MgBeSi2C3 (P6_3/mmc, No. 194); ML-DFT-HSE06; predicted band gap 2.2 eV
CaSm3AlZn3S10 (P2, No. 3); ML-G0W0 with spin-orbit coupling (remark: 4f levels left out); predicted band gap 3.1 eV
Ba6Y7ScO18 (I-42d, No. 122); ML-DFT-HSE06; predicted band gap 4.9 eV
Gd8H8NO9Pr (C2/m, No. 12); ML-DFT-HSE06 (remark: 4f levels left out); predicted band gap 3.7 eV
Sr6Ce2Al4O15 (P2/c, No. 13); ML-DFT-HSE06; predicted band gap 2.8 eV
Sr3Cu2O6 (I4/mmm); ML-DFT-HSE06; predicted band gap 0.7 eV
Bi2Rh5Sb (P-4m2, No. 115); ML-DFT-HSE06; predicted band gap 0.0 eV
C12H17ClSe3O6 (Fdd2, No. 43); ML-DFT-HSE06; predicted band gap 4.0 eV